| formula | theory | remark | result |
|---|---|---|---|
| SrSnO$_3$/CaSnO$_3$ interface on KNbO$_3$(001) | an ML model of a dielectric-dependent hybrid with spin–orbit coupling | this method failed a lab check | band offset VBM(SrSnO$_3$) − VBM(CaSnO$_3$) 0.1 eV |
| CaSnO$_3$/Ba$_{0.5}$Ca$_{0.5}$Zr$_{0.25}$Hf$_{0.75}$O$_3$ interface on SrHf$_{0.25}$Ti$_{0.75}$O$_3$(001) | an ML model of a dielectric-dependent hybrid with spin–orbit coupling | this method failed a lab check | band offset VBM(CaSnO$_3$) − VBM(Ba$_{0.5}$Ca$_{0.5}$Zr$_{0.25}$Hf$_{0.75}$O$_3$) -0.4 eV |
| PbTiO$_3$/K$_{0.5}$Ag$_{0.5}$SbO$_3$ interface on CaTiO$_3$(001) | an ML model of a dielectric-dependent hybrid with spin–orbit coupling | this method failed a lab check | band offset VBM(PbTiO$_3$) − VBM(K$_{0.5}$Ag$_{0.5}$SbO$_3$) 0.8 eV |
| β-AlGaO3/β-Al0.75In0.25GaO3 on β-Al0.5Ga1.5O3(−201) | an ML model of a dielectric-dependent hybrid with spin–orbit coupling | this method failed a lab check | band offset VBM(β-AlGaO$_3$) − VBM(β-Al$_{0.75}$In$_{0.25}$GaO$_3$) -0.3 eV |